Neural-network predictions

Ba₆O₂₅Sr₄V₆(112̄0) surface (space group P3, #143) / ML-r2SCAN / γ_surf: 0.7 J/m²
CoGa₃Nb₂ (space group P6₃/mmc, #194) / ML-r2SCAN / electrical resistivity at 300 K: 48 μΩ-cm
AgGaS₂(101) deposited on CaTiO₃(100) / ML-r2SCAN+rVV10 with HSE06 band edges / valence band lineup (film measured from the substrate): 2.3 eV
WC(101̄1) on top of trigonal Si₃N₄(101̄0) / ML-r2SCAN+rVV10 (remark: this method failed a lab check) / work of separation: 3.2 J/m²
amorphous Ga82Ta12W6 / ML-r2SCAN (remark: a learned potential made the glass) / ΔE_form: 0.1 eV/atom
V12MnSn3 (space group Pmmm) / ML-r2SCAN / plasma frequency: 1.9 eV
AuSbSe4 (space group P-1), temperature: 300 / ML-r2SCAN+rVV10 / isotropic average of the lattice thermal conductivity tensor at 300 K without isotopic disorder (phonon Boltzmann equation, r2SCAN meta-GGA): 1.5 W m⁻¹ K⁻¹
Zn0.8125Mg0.1875Te/AlAs on GaSb(110) / ML-HSE06 with spin–orbit coupling (remark: this method failed a lab check) / conduction band lineup (second layer measured from the first layer): -0.8 eV
Cd₀.₉₃₇₅Zn₀.₀₆₂₅Se/Ga₀.₁₂₅In₀.₈₇₅As heterojunction grown on AlSb(001) / ML-HSE06 with spin–orbit coupling (remark: this method failed a lab check) / valence band lineup (first layer measured from the second layer): -0.8 eV
AgGaGeP₄Si (space group I4̄, #82) / ML-r2SCAN and r2SCAN+rVV10 / optical permittivity ε_opt: 11
La3Nb3AlIr (space group Cmcm) / ML-r2SCAN / plasma frequency: 2.9 eV
Te₀.₅Ti₀.₃₂La₀.₁₁Nb₀.₀₇O₁.₉₈ glass / ML-r2SCAN (remark: a learned potential made the glass) / low-frequency dielectric constant: 24